Surrogate-model predictions

hexagonal TiB<sub>2</sub> (10-11)/trigonal TiSe<sub>2</sub> (0001) stack by ML-estimated r2SCAN+rVV10 -> ideal work of separation (W<sub>sep</sub>) 0.85 J/m2
rhombohedral Ni<sub>3</sub>S<sub>2</sub> (10-11)/hexagonal NiSb (0001) stack by ML-estimated r2SCAN+rVV10 -> ideal work of separation (W<sub>sep</sub>) 2.39 J/m2